Output of a DFT surrogate for possibly hypothetical materials:

When Sr and Sn on each other's sites in Sr5Sn2N6 in C2/m (charge: 0) is calculated with ML-r²SCAN, the total energy change on exchanging the positions of two nearby atoms is 2.78 eV.

When RbKSn₂O₃ in R3̄m, no. 166 is calculated with ML-HSE06, the predicted band-gap energy is 1.59 eV.

We ran ML-HSE06 on MgCoMn₃O₈ in R3̄m, no. 166 and found that its predicted band-gap energy is 2.64 eV.

We ran ML-r²SCAN on non-crystalline Al₀.₇₇B₀.₂₃O₀.₄₄N₀.₇₁ (remark: a learned potential made the glass) and found that its static relative permittivity is 8.9.

We ran ML-r²SCAN on ZrPt₅Zn₄ in P4/mmm, no. 123 and found that its plasma frequency is 5.80 eV.

We ran ML-r2SCAN+rVV10 on non-crystalline (SiO₂)₀.₆₃(Y₂O₃)₀.₃₁₅(Li₂O)₀.₀₅₅ (remark: a learned potential made the glass) and found that its modulus of elasticity is 92 GPa.

We ran ML-HSE06 on NbIrGe in F4̄3m, no. 216 and found that its predicted band-gap energy is 1.21 eV.

When C₄H₈Cl₃MoO₂ in P1̄, no. 2 is calculated with ML-r2SCAN+rVV10, the shear elastic modulus is 6.8 GPa.